Values estimated by a neural network for real and hypothetical materials (not simulated directly)

Q: What does ML-DFT-r2SCAN give for a neutral vacancy on the Ag sublattice (VAg) in monoclinic In<sub>4</sub>Ni<sub>2</sub>Ag<sub>2</sub>GePbSe<sub>10</sub> (space group No. 4) (Ag-rich)?
A: The defect formation energy is 0.45 eV.

Task: estimate the ML-DFT-r2SCAN result for a crystalline Nb<sub>3</sub>Ca gate on a-HfO<sub>2</sub> (remark: a learned potential made the glass; this method failed a lab check).
Answer: WF_eff 3.40 eV

Task: estimate the ML-DFT-HSE06 result for triclinic N<sub>16</sub>H<sub>26</sub>Cr<sub>2</sub>O<sub>4</sub>P<sub>2</sub> (space group No. 2).
Answer: predicted energy gap 3.80 eV

Q: What does ML-r2SCAN+rVV10 with HSE06 band edges give for rock salt-type NaCl (001) with an Ag (111) overlayer?
A: The E<sub>c</sub> − E<sub>F</sub> at the interface is 2.92 eV.